Estimates, from a fitted model

# ML-estimated thermal conductivity [W/(m K)]; ML-estimated highest zone-centre phonon frequency [cm^-1]; ML-estimated fusion temperature [K]
Zn6Sn3As8 is 2.94, 250, 1000
DyOF is 5.1, 510, 2400
strontium europium cadmium antimonide Sr$_3$Eu$_6$Cd$_3$Sb$_8$ is 1.10, 160, 1400
CeHo3Se6 is 0.98, 210, 1900
Zn0.91Mg0.09Se is 5.6, 290, 1600
strontium scandium sulfide Sr$_6$Sc$_2$S$_{10}$ is 1.45, 380, 1800
Ta6NdSe8 is 1.47, 260, 2000
tantalum niobium selenide Ta$_{0.01}$Nb$_{1.118}$Se$_2$ is 3.19, 310, 1600
Cl3I6Rb3Rh2 is 0.55, 280, 720
ZrAsIr is 5.4, 250, 2100
intermetallic TbMg$_{12}$ is 38.9, 290, 920
barium calcium tin oxide Ba$_{0.3}$Ca$_{0.7}$SnO$_3$ is 3.29, 760, 2100
lanthanum magnesium oxide La$_2$MgO$_4$ is 3.31, 620, 2200
vanadium hydride VH$_5$ is 6.6, 2200, 410
BeAl1.97Se0.03O4 is 25.9, 900, 2100
PrOSbSe$_2$ is 1.44, 420, 1300
intermetallic TiNi$_{0.96}$Rh$_{0.04}$Pb is 5.0, 240, 1400
zirconium nickel arsenide ZrNiAs is 8.3, 290, 1900
LuSiMg8Sn4Ag is 9.9, 300, 1100
potassium magnesium silicide KMgSi is 2.49, 370, 1000
Sr(BiSe$_2$)$_2$ is 0.76, 160, 1200
tantalum platinum sulfide Ta$_2$PtS$_6$ [No. 12] is 14.5, 410, 1600
Ga2PbO5 [Pnma] is 4.60, 780, 1600
Rh4Sb2Sc is 7.4, 270, 1700